At the ML-r²SCAN level, Ni2Sm3Te6 (space group C2/m) shows a bulk resistivity at room temperature of 94 uOhm cm.
According to ML-r²SCAN, SmTaBi (space group Pnma) has a bulk resistivity at room temperature of 77 uOhm cm.
At the ML-r²SCAN level, IrSb2 (space group I4/mcm) shows a bulk resistivity at room temperature of 37.3 uOhm cm.
According to ML-r²SCAN, Ca3Nb4O12 (space group Im-3) has a bulk resistivity at room temperature of 24.4 uOhm cm.
At the ML-r²SCAN level, Sc2WRu3 (space group Cmmm) shows a bulk resistivity at room temperature of 11.5 uOhm cm.
At the ML-r²SCAN level, Zr16Ga3Pd8Au6 (space group C2/m) shows a bulk resistivity at room temperature of 128 uOhm cm.
At the ML-r²SCAN level, YbMoRu (space group Pmc21) shows a bulk resistivity at room temperature of 55 uOhm cm.
At the ML-r²SCAN level, CrGa4Tc3 (space group P21/m) shows a bulk resistivity at room temperature of 70 uOhm cm.
According to ML-r²SCAN, CsPd5Sb3 (space group P-6) has a bulk resistivity at room temperature of 55 uOhm cm.
According to ML-r²SCAN, Zr8ZnCu8Si7 (space group Cmcm) has a bulk resistivity at room temperature of 50 uOhm cm.
According to ML-r²SCAN, ScNi2Zn2 (space group P4mm) has a bulk resistivity at room temperature of 13.1 uOhm cm.
According to ML-r²SCAN, ThFeGa (space group P-62m) has a bulk resistivity at room temperature of 86 uOhm cm.